Learned estimates of DFT results for possibly hypothetical materials.

## SrMnF7 [P21]
ML-HSE06 results
electronic permittivity: 2.69

## K$_{2}$Rb$_{2}$TeS [P2$_{1}$/m]
ML-r2SCAN results
electronic permittivity by r2SCAN: 3.30

## Rb$_{2}$Li$_{3}$GaO$_{4}$ [Ibam]
ML-r2SCAN results
electronic permittivity: 2.96

## AlCsTe₄Zn₂ [No. 20]
ML-r2SCAN results
electronic permittivity by r2SCAN: 6.30